Estimates from a network trained on simulations for materials that may not exist (not simulated directly)

[ML-r2SCAN+rVV10 with HSE06 band edges] monolayer MoSSe (Se side down) on AuAl2(111) (remark: this method failed a lab check): electron barrier = 0.73 eV
[ML-r2SCAN] a-Al2O3 with a Pt3Cr metal gate (remark: a learned potential made the glass): unrelaxed work of separation = 1.62 J/m²
[ML-r2SCAN] Co17Ni12 (space group I-43m): bulk modulus = 213 GPa
[ML-r2SCAN] Y5ZnAl2 (space group Pm-3n): bulk modulus = 56 GPa
[ML-r2SCAN+rVV10] Bi (0001)/bixbyite-type Y2O3 (110) (remark: this method failed a lab check): work of separation = 0.46 J/m²
[ML-r2SCAN] Mg2CaUO6 (space group P21/c): shear modulus = 59 GPa
[ML-r2SCAN+U] KMn4FeW2O14 (space group P1): estimated band gap = 0.93 eV
[an ML model of the study of adsorption in HSE06+D4 (starting from r2SCAN's structures)] Sr2HgTe3 (space group Cc), (11-1) surface: adsorption energy of H by HSE06+D4 = 1.02 eV